## BCa3KMgO14Ru4 (space group P1)
ML-r2SCAN+U, with HSE06's ε∞ results
static ε_r: 16.6

## single-layer MoS2 channel with a La0.6Si0.4O1.7 dielectric
ML-r2SCAN with hybrid band edges results
remark: a learned potential made the glass; this method failed a lab check
conduction-band offset ΔE_c (La0.6Si0.4O1.7 minus MoS2): 3.60 eV

## BeCaO10Zn8 (space group I23)
ML-DFT-r2SCAN results
electronic part of the relative permittivity (ε_el): 4.02

## GeTe6Y2Zr (space group P2), Sc substituting for Zr
ML-r2SCAN+rVV10 with HSE06 band edges results
remark: further charges may be stable
(0/−) thermodynamic transition level above the valence band edge: 0.01 eV

## GaAs0.125Sb0.875/In0.3125Al0.6875As0.25Sb0.75 heterojunction (substrate: InP(001))
ML-HSE06+SOC results
remark: this method failed a lab check
valence band step from In0.3125Al0.6875As0.25Sb0.75 to GaAs0.125Sb0.875: 0.29 eV

## melt-quenched amorphous In–Ti–O (37.2 at.% In, 2.4 at.% Ti and 60.5 at.% O)
ML-r2SCAN with HSE06's shift results
remark: a learned potential made the glass; this method failed a lab check
predicted optical band gap (Tauc): 2.20 eV

## F-43m AlSb(100) on P42/mnm MgF2(100)
ML-r2SCAN+rVV10 with HSE06 band edges results
valence band step from MgF2 to AlSb: 7.00 eV

## NaPaPb2S5 (space group Cmc21)
ML-r2SCAN+rVV10 results
average electron effective mass: 12.2 m0

## Al7N8Sc (space group P3m1), (Al_N + N_Al) defect complex, charge: 0
ML-DFT-r2SCAN results
formation energy of a close antisite pair: 12.11 eV

## K2MnO44Te20 (space group C2/c)
ML-r2SCAN+U results
hole effective mass: 16.4 m0

## BaCsNbSe4 (space group P21/m)
ML-r2SCAN+rVV10 results
K_0: 18.9 GPa

## Ba2NbO6Pd (space group Fm-3m), (311) surface
ML-DFT-r2SCAN results
specific surface energy: 1.03 J/m²

## TaB2(0001) deposited on Sr2GeSe4(100)
ML-r2SCAN+rVV10 with HSE06 band edges results
remark: this method failed a lab check
E_c − E_F at the interface: 0.59 eV

## FePt(001) deposited on CdTe(110)
ML-r2SCAN+rVV10 with HSE06 band edges results
remark: this method failed a lab check
E_c − E_F at the interface: 0.00 eV

## SrSb2O6(11-20)/rhombohedral Al2O3(11-23) interface
ML-r2SCAN+rVV10 results
remark: this method failed a lab check
work of separation per unit area: 1.94 J/m²

## GaPd5Zr (space group P-6m2)
ML-DFT-r2SCAN results
E_f: -0.71 eV per atom